Estimated by a model fitted to DFT

ML-estimated HSE06 predicts that the Li_B-Ni_i complex in cubic BAs in F-43m has a fixed-charge binding energy for Li_B(0) + Ni_i(0) → Li_B–Ni_i(0) of 0.79 eV. ML-estimated HSE06 gives a complex of an extra K atom between lattice sites and substitutional Ga on the As site at nearest-neighbour separation in zinc-blende GaAs (remark: shallow levels aren't counted) a location of ε(0/-1) above the valence band edge of 0.41 eV.